Please note that all values here are machine-learned estimates of the indicated method's results, not actual calculations or measurements. Some random noise has been added.

The entry for an extra niobium atom between lattice sites in the interfacial region of CuTe (relaxed from COD 1526237)/Si (110) (remark: an idealized interface) records the estimated r2SCAN solute segregation energy (energy with the dopant at its preferred interface site less that with it in the semiconductor) as -2.6 eV.
If you need the segregation energy per atom (most stable interface position minus a position inside the semiconductor) for one oxygen atom in an interstitial position at the buried interface of Cr-covered Ge (001) (remark: an idealized interface), estimated r2SCAN gives -1.6 eV.
System: interstitial molybdenum at the boundary between SiGe (001) and a film of Ti2AlC (MAX phase) (remark: an idealized interface); functional: estimated r2SCAN; solute segregation energy (energy with the dopant at its preferred interface site less that with it in the semiconductor): -3.29 eV.
What does estimated r2SCAN give for the segregation energy (energy change on moving the dopant from inside the semiconductor to its most stable interface site) of zinc occupying one Si site at the Mo/SiGe (110) interface (remark: an idealized interface)? -1.3 eV.
The interfacial segregation energy (energy at the preferred interface site, taking the semiconductor interior as zero) obtained with estimated r2SCAN for the AlO1.29N0.14/Si (001) heterointerface hosting an interstitial sodium atom (remark: an idealized interface; a learned potential made the glass) is -3.10 eV.
For one nitrogen atom in place of a host Si atom in the interfacial region of Cr3Si/Si (110) (remark: an idealized interface), estimated r2SCAN gives the segregation energy (energy change on moving the dopant from inside the semiconductor to its most stable interface site) as about -3.2 eV.
In estimated r2SCAN, the dopant segregation energy (positive if the dopant prefers the semiconductor interior to every interface site) associated with the gold interstitial in the interfacial region of Ba0.8La0.2O1.1/Si (001) (remark: an idealized interface; a learned potential made the glass) is -2.2 eV.
Going by estimated r2SCAN, the interface segregation energy (lowest-energy interface site minus semiconductor bulk site) for a single bismuth atom replacing Si at the interface between Pd3P and SiGe (001) (remark: an idealized interface) should be -1.2 eV.
Density functional theory with estimated r2SCAN puts the segregation energy (negative when the best interface site is more stable than a site inside the semiconductor) for one beryllium atom in place of a host Si atom at the interface between Pt2Si and Si (111) (remark: an idealized interface) at -0.8 eV.
Method: estimated r2SCAN; property: interfacial dopant segregation energy; structure: interstitial silver where Pd2Ge meets Ge (111) (remark: an idealized interface); value: about -1.99 eV.
The estimated r2SCAN prediction for the interfacial dopant segregation energy of sulfur on the Si sublattice at the interface of V3Ge on Si (111) (remark: an idealized interface) is -3.2 eV.
Result for an interstitial lithium atom sitting between the Tm (hcp) film and the SiGe (001) surface (remark: an idealized interface), estimated r2SCAN level, interfacial dopant segregation energy: about -0.5 eV.
